interface between CoHf and a-HfO₂, with 4.5 O/nm² at the interface by ML-r2SCAN meta-GGA (remark: a learned potential made the glass; this method failed a lab check) -> effective workfunction Φ_eff 3.75 eV
interface between largely disordered Pb₃Ti and a-HfO₂, with 2 O/nm² at the interface by ML-r2SCAN meta-GGA (remark: a learned potential made the glass; this method failed a lab check) -> effective workfunction Φ_eff 3.98 eV
interface between crystalline Hf₃TiC₄ and a-HfO₂ by ML-r2SCAN meta-GGA (remark: a learned potential made the glass; this method failed a lab check) -> effective workfunction Φ_eff 4.68 eV
Ir3Y on amorphous HfO2 with 7 O/nm² between them by ML-r2SCAN meta-GGA (remark: a learned potential made the glass; this method failed a lab check) -> effective workfunction Φ_eff 4.68 eV
interface between crystalline Hf₃VN₄ and a-Al₂O₃, with 7 O/nm² at the interface by ML-r2SCAN meta-GGA (remark: a learned potential made the glass; this method failed a lab check) -> effective workfunction Φ_eff 4.83 eV
interface between crystalline BeZr and a-HfO₂ by ML-r2SCAN meta-GGA (remark: a learned potential made the glass; this method failed a lab check) -> effective workfunction Φ_eff 3.54 eV
interface between Ta₃Nb and a-HfSiO₄, with 7 O/nm² at the interface by ML-r2SCAN meta-GGA (remark: a learned potential made the glass; this method failed a lab check) -> effective workfunction Φ_eff 4.39 eV
interface between Y₃Sn and a-Al₂O₃, with 7 O/nm² at the interface by ML-r2SCAN meta-GGA (remark: a learned potential made the glass; this method failed a lab check) -> effective workfunction Φ_eff 3.25 eV
interface between FeW and a-ZrO₂, with 4.5 O/nm² at the interface by ML-r2SCAN meta-GGA (remark: a learned potential made the glass; this method failed a lab check) -> effective workfunction Φ_eff 4.38 eV
largely disordered AuPt on amorphous ZrO2 with 7 O/nm² between them by ML-r2SCAN meta-GGA (remark: a learned potential made the glass; this method failed a lab check) -> effective workfunction Φ_eff 6.29 eV
Ta3La on amorphous Al2O3 by ML-r2SCAN meta-GGA (remark: a learned potential made the glass; this method failed a lab check) -> effective workfunction Φ_eff 3.41 eV
interface between crystalline Ti₃ZrC₄ and a-Al₂O₃ by ML-r2SCAN meta-GGA (remark: a learned potential made the glass; this method failed a lab check) -> effective workfunction Φ_eff 4.61 eV
interface between Ti₃Sb and a-HfO₂ by ML-r2SCAN meta-GGA (remark: a learned potential made the glass; this method failed a lab check) -> effective workfunction Φ_eff 3.54 eV
crystalline WHfC2 on amorphous HfO2 with 7 O/nm² between them by ML-r2SCAN meta-GGA (remark: a learned potential made the glass; this method failed a lab check) -> effective workfunction Φ_eff 4.00 eV
interface between crystalline TiWC₂ and a-HfO₂ by ML-r2SCAN meta-GGA (remark: a learned potential made the glass; this method failed a lab check) -> effective workfunction Φ_eff 4.21 eV
interface between BaAu and a-HfSiO₄ by ML-r2SCAN meta-GGA (remark: a learned potential made the glass; this method failed a lab check) -> effective workfunction Φ_eff 3.65 eV
interface between IrRu and a-ZrO₂ by ML-r2SCAN meta-GGA (remark: a learned potential made the glass; this method failed a lab check) -> effective workfunction Φ_eff 4.62 eV
interface between crystalline Pt₃Zn and a-ZrO₂, with 2 O/nm² at the interface by ML-r2SCAN meta-GGA (remark: a learned potential made the glass; this method failed a lab check) -> effective workfunction Φ_eff 5.39 eV
AgZr on amorphous HfO2 by ML-r2SCAN meta-GGA (remark: a learned potential made the glass; this method failed a lab check) -> effective workfunction Φ_eff 3.58 eV
interface between crystalline HfTiC₂ and a-Al₂O₃, with 2 O/nm² at the interface by ML-r2SCAN meta-GGA (remark: a learned potential made the glass; this method failed a lab check) -> effective workfunction Φ_eff 3.59 eV
interface between crystalline TaWN₂ and a-HfO₂ by ML-r2SCAN meta-GGA (remark: a learned potential made the glass; this method failed a lab check) -> effective workfunction Φ_eff 4.60 eV
interface between CaZr and a-HfSiO₄, with 7 O/nm² at the interface by ML-r2SCAN meta-GGA (remark: a learned potential made the glass; this method failed a lab check) -> effective workfunction Φ_eff 3.66 eV
interface between crystalline Zr₃ScC₄ and a-HfO₂, with 4.5 O/nm² at the interface by ML-r2SCAN meta-GGA (remark: a learned potential made the glass; this method failed a lab check) -> effective workfunction Φ_eff 3.57 eV
interface between Ni₃Mn and a-Al₂O₃, with 7 O/nm² at the interface by ML-r2SCAN meta-GGA (remark: a learned potential made the glass; this method failed a lab check) -> effective workfunction Φ_eff 5.81 eV
OsMn on amorphous ZrO2 by ML-r2SCAN meta-GGA (remark: a learned potential made the glass; this method failed a lab check) -> effective workfunction Φ_eff 4.38 eV
interface between Lu₃Cd and a-Al₂O₃ by ML-r2SCAN meta-GGA (remark: a learned potential made the glass; this method failed a lab check) -> effective workfunction Φ_eff 3.42 eV
interface between Ru₃Ca and a-SiO₂ by ML-r2SCAN meta-GGA (remark: a learned potential made the glass; this method failed a lab check) -> effective workfunction Φ_eff 3.11 eV
interface between Tc₃Ru and a-HfSiO₄, with 7 O/nm² at the interface by ML-r2SCAN meta-GGA (remark: a learned potential made the glass; this method failed a lab check) -> effective workfunction Φ_eff 5.33 eV
crystalline TaTc on amorphous HfSiO4 by ML-r2SCAN meta-GGA (remark: a learned potential made the glass; this method failed a lab check) -> effective workfunction Φ_eff 4.29 eV
interface between crystalline Hf₃TiC₄ and a-SiO₂ by ML-r2SCAN meta-GGA (remark: a learned potential made the glass; this method failed a lab check) -> effective workfunction Φ_eff 4.47 eV
interface between PtV and a-HfO₂ by ML-r2SCAN meta-GGA (remark: a learned potential made the glass; this method failed a lab check) -> effective workfunction Φ_eff 4.22 eV
Ru3Ta on amorphous HfO2 by ML-r2SCAN meta-GGA (remark: a learned potential made the glass; this method failed a lab check) -> effective workfunction Φ_eff 4.17 eV